Machine-learning estimates

AgAl3S5 (Pna21)
functional: ML-r2SCAN
electron polaron binding: 40 meV

K2LuHoS4 (P-3m1)
functional: ML-r²SCAN+rVV10
electron mass (in the ab plane): 0.53 m_e